Machine-learning estimates, not calculations

bixbyite scandium oxide, Ba hopping between interstitial positions, +2 charge state
functional: ML-r²SCAN
migration barrier: 2.07 eV

bulk 2H-tungsten diselenide, Si hopping between interstitial positions, -2 charge state
functional: ML-estimated HSE
migration barrier: 1.26 eV

diamond-cubic silicon, Zr hopping between interstitial positions, neutral
functional: ML-estimated HSE
migration barrier: 2.19 eV

zinc-blende cadmium telluride, diffusion of Te-site N via Te vacancies, +2 charge state
functional: estimated r²SCAN
migration barrier: 1.67 eV

rock-salt magnesium oxide, diffusion of Mg-site Ge via Mg vacancies, -2 charge state
functional: ML-r²SCAN
migration barrier: 2.28 eV

4H-silicon carbide, Hf hopping between interstitial positions, +2 charge state
functional: ML-r²SCAN
migration barrier: 2.22 eV

corundum alumina, Fe hopping between interstitial positions, +1 charge state
functional: ML-r²SCAN
migration barrier: 2.51 eV

wurtzite beryllium oxide, Ta hopping between interstitial positions, +3 charge state
functional: estimated r²SCAN
migration barrier: 1.95 eV